At the ML-r²SCAN level, iridium containing dissolved selenium at 500 kelvin shows an intergranular segregation free energy of -1.44 eV.

At the ML-HSE level, a substitutional W impurity at the Ta site (W(Ta)) in SrBi2Ta2O9 (#36) (remark: further charges may be stable) shows an acceptor level (-/0) above E_v of 3.78 eV.

At the ML-r²SCAN level, Mg3In2Ge3 (Pnma) shows a predicted band gap of 0.00 eV.

At the ML-r²SCAN level, Sc3CSb (Pm-3m) shows a predicted band gap of 0.00 eV.

According to ML-r²SCAN, LaSc9Zn5Ir9 (101) (#47) has an E_surf of 1.61 J m-2.

At the ML-r2SCAN+rVV10 level, the Eu_Sr + Sr_Eu antisite pair in SrEuTe2 (#166) (charge: 0) shows a formation energy of a pair of neighbouring anti-site defects of 0.39 eV.

According to ML-r²SCAN, Pd at infinite dilution in In (#139) has a solution energy relative to the elemental solute of -0.47 eV.

At the ML-r²SCAN level, Ni on N-terminated diamond(110) shows an interface energy of 4.79 J m-2.

According to ML-r²SCAN, Zr4C3N (#166) has an intrinsic resistivity at 300 K of 15.2 μΩ·cm.

According to ML-r2SCAN+U, PdAsO4·H2O (#15) (at T = 300 K) has an isotope-pure lattice thermal conductivity (LTC) of 7.3 W/(m·K).

At the ML-r2SCAN+rVV10 level, SnSe monolayer in contact with TiN (100) shows a rigid work of separation of 0.79 J m-2.

At the ML-r²SCAN level, amorphous SiO2/HfO2 with an oxide layer of 75% Ge and 25% Zr (remark: a learned potential made the glass; this method failed a lab check; the HfO2 is largely crystalline) shows a change in threshold voltage of -0.076 V.